Estimates for ideal, clean interfaces

{"formula": "R3m NiS(11-20)/Pm-3m CoGa(110) junction", "xc": "ML-predicted r²SCAN+rVV10", "work of separation per unit area [J/m^2]": 1.78}
{"formula": "Pmn21 WTe2(001)/Pm-3m TmAu(100) junction", "xc": "ML-predicted r²SCAN+rVV10", "work of separation per unit area [J/m^2]": 1.56}
{"formula": "F-43m YNiBi(110) on F-43m ScPdSb(110)", "xc": "ML-predicted r²SCAN+rVV10", "work of separation per unit area [J/m^2]": 2.98}
{"formula": "I41/amd WB(001)/I4/mmm Pt2Si(101) junction", "xc": "ML-predicted r²SCAN+rVV10", "work of separation per unit area [J/m^2]": 2.79}
{"formula": "Im-3m Na(100)/C2/m NbSb2(20-1) junction", "xc": "ML-predicted r²SCAN+rVV10", "work of separation per unit area [J/m^2]": 1.1}
{"formula": "I41md NbP(101) on P-62m Pd2Ge(11-21)", "xc": "ML-predicted r²SCAN+rVV10", "work of separation per unit area [J/m^2]": 2.71}
{"formula": "Pm-3m PbTiO3(100)/P63/mmc CuAlO2(10-10) junction", "xc": "ML-predicted r²SCAN+rVV10", "work of separation per unit area [J/m^2]": 1.07}
{"formula": "I4/mcm Pt3Ge(211)/R-3m B13C2(01-15) junction", "xc": "ML-predicted r²SCAN+rVV10", "work of separation per unit area [J/m^2]": 3.68}
{"formula": "Cmcm CaAg(001) on Fm-3m VN(100)", "xc": "ML-predicted r²SCAN+rVV10", "work of separation per unit area [J/m^2]": 1.43}
{"formula": "Pm-3m SrMg(110)/Immm K2PtS2(011) junction", "xc": "ML-predicted r²SCAN+rVV10", "remark": "this method failed a lab check: work of separation", "work of separation per unit area [J/m^2]": 0.77}
{"formula": "P21/m HfTe3(001) on Pm-3n Mo3Si(110)", "xc": "ML-predicted r²SCAN+rVV10", "work of separation per unit area [J/m^2]": 2.71}
{"formula": "P4/mmm MnPt(110)/Im-3m Na(110) junction", "xc": "ML-predicted r²SCAN+rVV10", "work of separation per unit area [J/m^2]": 1.59}
{"formula": "P63/mmc Hf(10-10)/Immm Na2PtO2(001) junction", "xc": "ML-predicted r²SCAN+rVV10", "remark": "this method failed a lab check: work of separation", "work of separation per unit area [J/m^2]": 1.45}
{"formula": "P42/mnm TiO2(110) on F-43m CuI(110)", "xc": "ML-predicted r²SCAN+rVV10", "work of separation per unit area [J/m^2]": 0.26}
{"formula": "I4/mmm Hf3Te2(001) on P6/mmm NbB2(0001)", "xc": "ML-predicted r²SCAN+rVV10", "work of separation per unit area [J/m^2]": 2.06}
{"formula": "Ibam Ba2ZnSb2(010)/P42/nmc HfO2(001) junction", "xc": "ML-predicted r²SCAN+rVV10", "work of separation per unit area [J/m^2]": 0.85}